At the ML-DFT-r2SCAN level, a (201̄)-oriented surface of Ni₃Ru₁₁Sb₂ (C2/m, #12) shows a surface energy per unit area of 1.5 J m⁻². At the ML-DFT-r2SCAN level, TiP₃ (R3̄m, #166) shows a resistivity ρ at 300 K of 43 micro-ohm cm. According to ML-r2SCAN+rVV10, Ba₂La₂GaCu₂O₇ (R3c, #161) has a shear modulus of 41 GPa. At the ML-r2SCAN+rVV10 level, amorphous Ta63Ba23Bi14 oxide (remark: a learned potential made the glass) shows a dens. of 7.4 g cm⁻³. At the ML-r2SCAN+rVV10 level, CuZn(110) on YB₆(111) (remark: this method failed a lab check) shows a W_sep of 1.7 J m⁻². At the ML-DFT-r2SCAN level, BaBi₂Pd (Imm2, #44) shows a predicted E_g of 0.0 eV. At the ML-r2SCAN with HSE06 band edges level, a N_O center in barium orthostannate (I4/mmm, #139) (under the most favorable growth conditions for the defect) (remark: further charges may be stable) shows a formation energy ΔE_f with the Fermi level at the center of the bandgap of 2.5 eV. At the ML-r2SCAN with HSE06's shift level, glassy phosphorus silicon boron oxide (P₀.₄₅Si₀.₃₆B₀.₁₉O₂.₁₃) (remark: a learned potential made the glass; this method failed a lab check) shows a predicted Tauc bandgap E_g of 7.7 eV. At the ML-r2SCAN+rVV10 level, the (001) surface of WO2(NO3)2 (P21/c) (from the bulk band edges) shows an ionization energy of 8.9 eV. At the ML-DFT-r2SCAN level, Y₈BiW₂C₅ (C2/m, #12) shows a B_0 of 90 GPa. According to ML-r2SCAN+rVV10, rhombohedral Th₃N₄(0001) on a tetragonal Ba₂ZnN₂(001) substrate (remark: this method failed a lab check) has a W_sep of 0.9 J m⁻². At the ML-DFT-HSE06 level, amorphous Ge13Ga3Te50Se34 (remark: a learned potential made the glass) shows a predicted E_g (without band tails) of 1.5 eV.